Rough figures, taken from calculations and perturbed at random

approximate HSE06 run on sapphire (Al2O3), nearest-neighbor pair of La on the Al site and C at an Al site (remark: C_Al–La_Al(-3) has rearranged away from the named sites; C_Al–La_Al(-4) has rearranged away from the named sites; the host may rearrange around C_Al–La_Al(-4); C_Al–La_Al(-4) may not be converged) finished: thermodynamic charge transition level (-3/-4) from the valence band = 6.24 eV
approximate HSE06 run on cubic Y2O3, nearest-neighbor pair of germanium in place of one yttrium atom and germanium substituting for yttrium finished: +2/0 thermodynamic level (from VBM) = 3.26 eV
approximate HSE06 run on alpha-quartz SiO2 (P3221), F in place of one O atom beside C substituting for Si finished: 0/-1 charge-state transition energy above the VBM = 6.74 eV
approximate HSE06 run on wurtzite AlN, Be on Al's site next to Sc on Al's site finished: neutral-state association energy = 0.31 eV
approximate r2SCAN run on CoSi2, Ag_Co with a neighbouring V_Co, fluorite-type finished: migration energy (in all three dimensions) = 2.74 eV
approximate HSE06 run on HfZrO4 (Pc), Ti_Hf-Y_Hf pair, an ordered alloy finished: transition level above valence band (-1/-2) = 3.97 eV
approximate HSE06 run on ZnTe (F-43m), La interstitial in the +3 charge state, zinc-blende (remark: The r2SCAN search in the smaller supercell gave a path whose top lies 0.3 eV above this path's highest saddle in that same cell) finished: energy barrier for diffusion (excluding formation) (in all three dimensions) = 0.4 eV
approximate HSE06 run on germanium, B on Ge's site next to N on Ge's site finished: energy gain upon B_Ge(-1) + N_Ge(-1) + e⁻ → B_Ge–N_Ge(-3) = -0.55 eV